A fitted model's guesses for materials that may not exist (not simulated directly)

With ML-r2SCAN+rVV10, we obtain for the CuAu(101)/Mo$_{2}$C(110) interface (remark: this method failed a lab check) a work of separation of 3.17 J/m². Calculations on cubic Ca$_{2}$PtZrO$_{6}$ (#225) (300 K) with ML-r2SCAN meta-GGA yield an isotopically pure lattice thermal conductivity of 5.7 W/(m K). With ML-r2SCAN+rVV10, we obtain for hexagonal Al$_{2}$(SO$_{3}$)$_{3}$·6H$_{2}$O (#190) an electron effective mass of 0.66 electron masses. Calculations on melt-quenched amorphous arsenic-antimony-tellurium-sulfur (12 at.% As, 8 at.% Sb, 44 at.% Te and 36 at.% S) with an ML model of a learned potential yield a density of 4.65 g/cm³. With ML-r2SCAN+rVV10, we obtain for melt-quenched amorphous aluminum-selenium-sulfur (34 at.% Al, 5 at.% Se and 61 at.% S) (remark: a learned potential made the glass) a density of 2.63 g/cm³. Calculations on orthorhombic Au$_{2}$SiAl$_{2}$Sn (#47) with ML-r2SCAN meta-GGA yield a formation energy of -0.19 eV per atom. With ML-r2SCAN with hybrid band edges, we obtain for amorphous Y$_{0.8}$Ba$_{0.2}$O$_{1.4}$/4H-SiC (remark: a learned potential made the glass; this method failed a lab check) an electron barrier of -0.20 eV. With ML-r2SCAN+rVV10, we obtain for amorphous Y69Hf31 oxide (remark: a learned potential made the glass) a density of 6.51 g/cm³. Calculations on the Pt(111)/quartz-type GeO$_{2}$(0001) interface with ML-r2SCAN+rVV10 with HSE06 band edges yield an electron barrier of 1.16 eV. Calculations on tetragonal Hf$_{3}$Pt$_{2}$CuIn$_{2}$Sb (#119) with ML-HSE06 hybrid DFT yield a predicted band gap of 0.64 eV. Calculations on P$\bar{4}$m2 InGaAs$_{2}$(100) [zincblende (110)] covered by P4$_{1}$2$_{1}$2 Ti$_{5}$Si$_{4}$(001) with ML-r2SCAN+rVV10 with HSE06 band edges (remark: this method failed a lab check) yield an electron barrier of 0.08 eV. Calculations on oxygen substituting for bismuth in rhombohedral Bi$_{2}$TeS$_{2}$ (#160) with ML-HSE06 hybrid DFT (remark: further charges may be stable) yield a transition level above valence band (0/-1) of 0.56 eV. With ML-HSE06 + spin-orbit coupling, we obtain for GaN/Mg0.1875Cd0.1875Zn0.625O on GaN(0001) (remark: this method failed a lab check) a hole barrier from the first layer into the second of 0.00 eV. With ML-r2SCAN meta-GGA, we obtain for a neutral oxygen-site vacancy in hexagonal BaZn$_{3}$O$_{4}$ (#179) (μ_O at the O-rich limit) a formation energy of 4.08 eV. With ML-r2SCAN+rVV10 with HSE06 band edges, we obtain for S on Sb's site in BiSbS3 (C2/m) (remark: further charges may be stable) a transition level above valence band (+1/0) of 0.66 eV. With ML-HSE06 with spin-orbit coupling where it matters, over all directions, we obtain for orthorhombic InNO$_{3}$ (#62) an electron effective mass of 2.05 electron masses.